Compound, Space group, Method, Imaginary part of the interband dielectric function at 2 eV
CeCo3Be2, "P6/mmm, No. 191", ML-r²SCAN, 24.5
Sc2DySb3, "I4/mmm, No. 139", ML-r2SCAN+rVV10, 14.3
WRuRhPt, "P3m1, No. 156", ML-r²SCAN, 40.3
Rh2PSe, "Pmmn, No. 59", ML-r²SCAN, 18.9
CaLaPdCu, Amm2, ML-r²SCAN, 11.9
CaSrPd2In2, "P-3m1, No. 164", ML-r²SCAN, 8.1
MgAg4, "C2/m, No. 12", ML-r²SCAN, 1.31
Sc5NiPt4, P4/mmm, ML-r²SCAN, 6.23
Sr4AgHf3, "Pmm2, No. 25", ML-r²SCAN, 13.1
Ba2Cu3InAl4, P-4m2, ML-r²SCAN, 15.5
Sr2Zr4SnAs3Rh5, "C2/m, No. 12", ML-r²SCAN, 15.7
HoScGe2, "Pnma, No. 62", ML-r²SCAN, 15.3
MgNb5Ru6, Immm, ML-r²SCAN, 32.4
L12 Pd3Ag, -, ML-r²SCAN, 15.6
Al8Ga16Bi9, "C2/c, No. 15", ML-r2SCAN+rVV10, 34.4
Sr5Au2Si2, "C2/m, No. 12", ML-r²SCAN, 11.6